Rough figures, taken from calculations and perturbed at random

formula  symmetry  case  functional  remark  result
rhombohedral LaAlO3  -  H_{i}-Si_{Al} associate  approximate HSE06  -  binding energy Eb for neutral defects (energy cost of separating the pair) 1.92 eV
monoclinic ZrO2  -  Va_{O}-Mg_{Zr} associate  approximate HSE06  -  binding energy Eb for EF at midgap (energy cost of separating the pair) 1.53 eV
beta-Ga2O3  C2/m  Va_{Ga}-Al_{Ga} associate  approximate HSE06  Al_Ga–v_Ga can rearrange into a lower defect; v_Ga can rearrange into a lower defect  binding energy Eb for Al_{Ga} (q = 0) + Va_{Ga} (q = 0) ⇌ (Al_{Ga}–Va_{Ga}) (q = 0) (energy cost of separating the pair) 0.21 eV
diamond cubic Si  Fd-3m  Si_{i}-Au_{Si} associate  approximate HSE06  Au_Si–Si_i(+1) has rearranged away from the named sites  binding energy Eb for Au_{Si} (q = -1) + Si_{i} (q = +2) ⇌ (Au_{Si}–Si_{i}) (q = +1) (energy cost of separating the pair) 3.57 eV
wurtzite AlN  P6_3mc  O_{N}-Ga_{Al} associate  approximate HSE06  -  binding energy Eb for Ga_{Al} (q = 0) + O_{N} (q = +1) ⇌ (Ga_{Al}–O_{N}) (q = +1) (energy cost of separating the pair) -0.12 eV
HfZrO4  Pc  Al on Zr's site next to W on Hf's site, an ordered alloy  approximate HSE06  -  binding energy Eb for Al_{Zr} (q = -1) + W_{Hf} (q = -1) ⇌ (Al_{Zr}–W_{Hf}) (q = -2) (energy cost of separating the pair) 0.33 eV
C-type Y2O3  -  N_{O}-Al_{Y} associate  approximate HSE06  -  binding energy Eb for neutral defects (energy cost of separating the pair) 0.63 eV
4H-SiC  P6_3mc  Si_{C}-Ge_{Si} associate  approximate HSE06  Ge_Si–Si_C(+1) can rearrange into a lower defect  binding energy Eb for EF at the VBM (energy cost of separating the pair) 0.26 eV
m-HfO2  -  Ti_{Hf}-F_{O} associate  approximate HSE06  -  binding energy Eb for F_{O} (q = +1) + Ti_{Hf} (q = -2) ⇌ (F_{O}–Ti_{Hf}) (q = -1) (energy cost of separating the pair) 1.03 eV
ZB GaAs  -  Ga_{As}-Be_{Ga} associate  approximate HSE06  -  binding energy Eb for Be_{Ga} (q = -1) + Ga_{As} (q = -1) ⇌ (Be_{Ga}–Ga_{As}) (q = -2) (energy cost of separating the pair) -0.03 eV
tetragonal GeO2  -  Si_{Ge}-N_{O} associate  approximate HSE06  N_O–Si_Ge(+4) has rearranged away from the named sites; the host may rearrange around N_O(+4)  binding energy Eb for N_{O} (q = +4) + Si_{Ge} (q = 0) ⇌ (N_{O}–Si_{Ge}) (q = +4) (energy cost of separating the pair) 1.46 eV
cubic diamond (C)  -  Sn_{C}-O_{C} associate  approximate HSE06  -  binding energy Eb for O_{C} (q = 0) + Sn_{C} (q = 0) ⇌ (O_{C}–Sn_{C}) (q = 0) (energy cost of separating the pair) 3.49 eV
sinoite (Si2N2O)  -  N_{O}-F_{O} associate  approximate HSE06  -  binding energy Eb for F_{O} (q = +1) + N_{O} (q = 0) ⇌ (F_{O}–N_{O}) (q = +1) (energy cost of separating the pair) -0.07 eV
MgO  Fm-3m  Ti on Mg's site next to a vacancy of O  approximate HSE06  -  binding energy Eb for Ti_{Mg} (q = 0) + Va_{O} (q = 0) ⇌ (Ti_{Mg}–Va_{O}) (q = 0) (energy cost of separating the pair) 0.74 eV
molybdenite (MoS2)  P6_3/mmc  Va_{S}-Re_{Mo} associate  approximate HSE06  the donor level of Re_Mo is probably too deep  binding energy Eb for neutral defects (energy cost of separating the pair) 0.94 eV
β-Si3N4  P6_3/m  Mg_{Si}-Al_{Si} associate  approximate HSE06  -  binding energy Eb for neutral defects (energy cost of separating the pair) 0.03 eV